Machine-learning estimates, not calculations

Calculations on F-43m ScAuSn(100) with a P4/nmm CuMnAs(100) overlayer with ML-r²SCAN+rVV10 (remark: this method failed a lab check: work of separation) yield an ideal work of separation (W_sep) of 1.71 J/m^2.

Calculations on P4/nmm BaHCl(001) with a Pm-3m Ti3AlC(100) overlayer with ML-r²SCAN+rVV10 (remark: this method failed a lab check: work of separation) yield an ideal work of separation (W_sep) of 0.95 J/m^2.

Calculations on P4_2/mnm ZnF2(100) with a C2/c Y2GeO5(20-1) overlayer with ML-r²SCAN+rVV10 yield an ideal work of separation (W_sep) of 1.29 J/m^2.

With ML-r²SCAN+rVV10, we obtain for Pm-3m YbHg(100) on Cmc21 WP2(010) an ideal work of separation (W_sep) of 2.62 J/m^2.

With ML-r²SCAN+rVV10, we obtain for Pmc2_1 AlGaN2(010) [wurtzite (10-10)] with a Fdd2 Ba3P4(010) overlayer an ideal work of separation (W_sep) of 1.02 J/m^2.

Calculations on Fm-3m ThGe(100) on P4/nmm AcOBr(001) with ML-r²SCAN+rVV10 (remark: this method failed a lab check: work of separation) yield an ideal work of separation (W_sep) of 0.6 J/m^2.

With ML-r²SCAN+rVV10, we obtain for R-3m PdCoO2(0001) on I4/mmm TiH2(112) an ideal work of separation (W_sep) of 4.2 J/m^2.

Calculations on P-3m1 BaMg2Bi2(0001) with a P4_2/mmc PtS(101) overlayer with ML-r²SCAN+rVV10 yield an ideal work of separation (W_sep) of 1.3 J/m^2.

With ML-r²SCAN+rVV10, we obtain for Im-3m Mo(111) with a P6_3/mmc Cr2AlC(0001) overlayer an ideal work of separation (W_sep) of 4.62 J/m^2.

With ML-r²SCAN+rVV10, we obtain for Fm-3m KI(110) with a Pnma Co2Si(001) overlayer (remark: this method failed a lab check: work of separation) an ideal work of separation (W_sep) of 0.71 J/m^2.

Calculations on C2/m Nb6C5(110) on F-43m GaAs(111)B with ML-r²SCAN+rVV10 (remark: this method failed a lab check: work of separation) yield an ideal work of separation (W_sep) of 2.45 J/m^2.

With ML-r²SCAN+rVV10, we obtain for Fm-3m TiC(100) on P63/mmc Dy(10-10) an ideal work of separation (W_sep) of 2.56 J/m^2.